ML-r²SCAN gives orthorhombic Ge₂Au₉Zn₃ (C222, No. 21) a product of electrical resistivity ρ and carrier mean free path λ of 15.6 ×10⁻¹⁶ Ω m².
ML-r²SCAN predicts that tetragonal ScGaPd₂ (I4/mmm, No. 139) has a product of electrical resistivity ρ and carrier mean free path λ of 18.1 ×10⁻¹⁶ Ω m².
ML-r2SCAN+U gives monoclinic Ag₂SbF₈ (C2/m, No. 12) a product of electrical resistivity ρ and carrier mean free path λ of 74 ×10⁻¹⁶ Ω m².
ML-r²SCAN gives monoclinic Sr₇LaPt₂ (P2₁, No. 4) a product of electrical resistivity ρ and carrier mean free path λ of 60.9 ×10⁻¹⁶ Ω m².
ML-r²SCAN predicts that trigonal Mg₇Zn₂ (P3̄m1, No. 164) has a product of electrical resistivity ρ and carrier mean free path λ of 11.3 ×10⁻¹⁶ Ω m².
ML-r²SCAN predicts that orthorhombic LaMg₂Sb (Cmcm, No. 63) has a product of electrical resistivity ρ and carrier mean free path λ of 37.8 ×10⁻¹⁶ Ω m².
ML-r²SCAN predicts that monoclinic PmYU₂P₄ (P2/m, No. 10) has a product of electrical resistivity ρ and carrier mean free path λ of 36.8 ×10⁻¹⁶ Ω m².
ML-r²SCAN predicts that Mg3NiIr2In3 (P-62m) has a product of electrical resistivity ρ and carrier mean free path λ of 14.9 ×10⁻¹⁶ Ω m².
ML-r²SCAN predicts that orthorhombic La₂Fe₅C₄ (Fmmm, No. 69) has a product of electrical resistivity ρ and carrier mean free path λ of 22.1 ×10⁻¹⁶ Ω m².
ML-r²SCAN predicts that Gd2Zn (Pnma) has a product of electrical resistivity ρ and carrier mean free path λ of 40.0 ×10⁻¹⁶ Ω m².
ML-r²SCAN predicts that cubic ZnAgTe (F4̄3m, No. 216) has a product of electrical resistivity ρ and carrier mean free path λ of 14.4 ×10⁻¹⁶ Ω m².
ML-r²SCAN gives hexagonal Au₂Mg₆S₃ (P6̄2m, No. 189) a product of electrical resistivity ρ and carrier mean free path λ of 30.1 ×10⁻¹⁶ Ω m².
ML-r²SCAN gives La4ZrIn15 (R-3m) a product of electrical resistivity ρ and carrier mean free path λ of 20.6 ×10⁻¹⁶ Ω m².
ML-r²SCAN gives Be6S (Pmm2) a product of electrical resistivity ρ and carrier mean free path λ of 16.9 ×10⁻¹⁶ Ω m².
ML-r²SCAN gives monoclinic Rh₄Ru (C2/m, No. 12) a product of electrical resistivity ρ and carrier mean free path λ of 5.22 ×10⁻¹⁶ Ω m².
ML-r²SCAN gives rhombohedral PtMg₄ (R3̄m, No. 166) a product of electrical resistivity ρ and carrier mean free path λ of 14.0 ×10⁻¹⁶ Ω m².
ML-r²SCAN predicts that monoclinic La₄Sc₂TaTiN₂ (P2₁/c, No. 14) has a product of electrical resistivity ρ and carrier mean free path λ of 28.6 ×10⁻¹⁶ Ω m².
ML-r²SCAN predicts that monoclinic Ca₈CoAu₂ (C2/m, No. 12) has a product of electrical resistivity ρ and carrier mean free path λ of 34.4 ×10⁻¹⁶ Ω m².
ML-r²SCAN predicts that rhombohedral Zn₃In₂Sn₃Pd₅ (R3̄m, No. 166) has a product of electrical resistivity ρ and carrier mean free path λ of 12.1 ×10⁻¹⁶ Ω m².
ML-r²SCAN predicts that tetragonal Mg₃₅Sc₅GaAg₇Au₁₆ (P4/mmm, No. 123) has a product of electrical resistivity ρ and carrier mean free path λ of 18.0 ×10⁻¹⁶ Ω m².
ML-r²SCAN gives monoclinic MnCdSb (P2₁/m, No. 11) a product of electrical resistivity ρ and carrier mean free path λ of 34.5 ×10⁻¹⁶ Ω m².
ML-r²SCAN gives tetragonal Y₃Ti₂Au (P4/mmm, No. 123) a product of electrical resistivity ρ and carrier mean free path λ of 30.6 ×10⁻¹⁶ Ω m².
ML-r²SCAN gives Y3TiAsPd4Au (C2) a product of electrical resistivity ρ and carrier mean free path λ of 31.2 ×10⁻¹⁶ Ω m².
ML-r2SCAN+rVV10 predicts that tetragonal PaSbTe (P4/nmm, No. 129) has a product of electrical resistivity ρ and carrier mean free path λ of 30.1 ×10⁻¹⁶ Ω m².
ML-r²SCAN predicts that tetragonal Ti₃₀Nb₅Zn₇Fe₃₅ (P4/mmm, No. 123) has a product of electrical resistivity ρ and carrier mean free path λ of 24.5 ×10⁻¹⁶ Ω m².
ML-r²SCAN predicts that rhombohedral YSiSn₅IrPd (R3m, No. 160) has a product of electrical resistivity ρ and carrier mean free path λ of 21.0 ×10⁻¹⁶ Ω m².
ML-r2SCAN+rVV10 gives Sc8Po4Bi3TeAs2 (P4/nmm) a product of electrical resistivity ρ and carrier mean free path λ of 35.3 ×10⁻¹⁶ Ω m².
ML-r²SCAN gives Si7Y12Al (Cmcm) a product of electrical resistivity ρ and carrier mean free path λ of 50.7 ×10⁻¹⁶ Ω m².
ML-r²SCAN gives tetragonal Si₃ZnY₄ (P4/mmm, No. 123) a product of electrical resistivity ρ and carrier mean free path λ of 25.8 ×10⁻¹⁶ Ω m².
ML-r²SCAN gives La2CoAu (Pmc21) a product of electrical resistivity ρ and carrier mean free path λ of 35.8 ×10⁻¹⁶ Ω m².
ML-r²SCAN predicts that monoclinic Hf₃Sn₂Al₄ (C2/m, No. 12) has a product of electrical resistivity ρ and carrier mean free path λ of 22.3 ×10⁻¹⁶ Ω m².
ML-r²SCAN predicts that orthorhombic Be₂AlZn₃Ru (Cmmm, No. 65) has a product of electrical resistivity ρ and carrier mean free path λ of 16.5 ×10⁻¹⁶ Ω m².